These calculated values have been blurred a little, so none is exact.

Question: For an Ir(111) contact to 1L-MoSe2, what is the unrelaxed W_sep in approximate r2SCAN+rVV10? Answer: about 1.23 J m-2.
[approximate HSE06 + SOC] The hole barrier from Ge into Si for the junction between Ge and Si, (110) orientation, at the in-plane lattice constant of Si is about 1.1 eV.
Q: What is the approximate r²SCAN electron barrier from GaAs into Al0.25Ga0.75As for the interface between Al0.25Ga0.75As and the GaAs(001) substrate? A: about 0.26 eV.
With the approximate dielectric-dependent hybrid + SOC functional, the electron barrier from β-Ga2O3 into β-In0.25Ga1.75O3 for the junction between β-Ga2O3 and β-Ga1.75In0.25O3, (001) orientation, at the in-plane lattice constant of β-In0.25Ga1.75O3 works out to -0.2 eV.
For the Si/Si0.75Ge0.25(001) heterojunction with F incorporated interstitially at the interface (1.66×10¹⁴ per cm²) (remark: the alloy is an ordered stand-in), the dopant energy in bulk Si relative to bulk Si0.75Ge0.25 expected from approximate HSE is about 0.02 eV.
Density functional theory with approximate HSE puts the E_m (3D) for Sb interstitial migration in MgO (Fm-3m, no. 225, rock-salt, 1- charge state) at about 0.57 eV.
For As-doped a-Ti0.50Si0.50/Si contact sample 7 (dopant on Si site 3, layer 1, coordination: 4 Ti + 2 Si), the approximate r2SCAN (VASP, relaxed) impurity segregation energy from the bulk is about -1.1 eV.
For the electron Schottky barrier for AuZn on CdS(0001) (remark: this method failed its lab check), the approximate r2SCAN with HSE06 band edges value is about 0.3 eV.
This section concerns the Bi_{Si}-N_{Si} associate in Si-I, whose association energy for Fermi level at the valence band maximum (> 0 is attractive) in approximate HSE is 0.75 eV.
Turning to a PdCoO2/N-terminated diamond(111) Schottky contact (remark: this method failed its lab check), the approximate r2SCAN with HSE06 band edges hole Schottky barrier amounts to 0.38 eV.
The approximate r²SCAN data give the minimum segregation energy for Ru alloyed with Se (T = 550 K) as -1.9 eV.
For a system consisting of the Cl_{O}-Na_{Zn} associate in wurtzite ZnO, the approximate r²SCAN lowest energy found at a separation of 3.79 Å relative to the nearest-neighbor pair (charge state 0) is about 0.3 eV.
If approximate HSE is used for the point defect Ta_{Hf} in ZrHfO4 (Pc, no. 7, an ordered alloy) (remark: some electrons of Ta_Hf(-3) may be the host's own), the resulting metastable (−2/−3) level's depth below the conduction band minimum is 0.7 eV.
In approximate r²SCAN, the energy at the substitutional site in the sixth Si atomic layer relative to the main interface site associated with an interfacial N_Ge or N_Si defect in the Si0.5Ge0.5/Si(111) heterostructure (1.95×10¹⁴ per cm²) (remark: another sort of site lies lower; the alloy is an ordered stand-in) is about 0.21 eV.
Checked the approximate dielectric-dependent hybrid + SOC electron barrier from β-Al0.75In0.25GaO3 into β-Ga2O3 for the junction between β-In0.25Al0.75GaO3 and β-Ga2O3, (010) orientation, at the in-plane lattice constant of β-Al0.75Ga1.25O3 and got about -0.49 eV.
What does approximate HSE06 + SOC give for the electron barrier from In0.375Al0.625As into AlAs0.4375Sb0.5625 of In0.375Al0.625As/AlAs0.4375Sb0.5625 on InP(001)? 0.34 eV.
The segregation energy from bulk Al0.25Ga0.75N that approximate r²SCAN assigns to Zn in place of Al or Ga at the interface of Al0.25Ga0.75N on GaN(0001) (2.85×10¹⁴ per cm²) is -0.1 eV.
